Properties predicted by machine learning for materials that may not exist:

When amorphous Si52Al39La9 oxynitride with 50% N is calculated with ML-r2SCAN (remark: a learned potential made the glass), the ε_s is 10.1. When amorphous Si71B29 oxynitride with 75% N is calculated with ML-r²SCAN+rVV10 (remark: a learned potential made the glass), the mass density is 2.71 g cm⁻³.